Learned estimates of DFT results

Compound & Symmetry & System & Functional & EA [eV] \\
\hline
CsKAl2Cl8 & R-3 & (21-34) surface, from the bulk band edges & ML-r2SCAN+rVV10 & 1.83 \\
Ba2SrH6 & P-3m1 & (0001) surface, from the bulk band edges & ML-hybrid DFT (HSE06) & 0.68 \\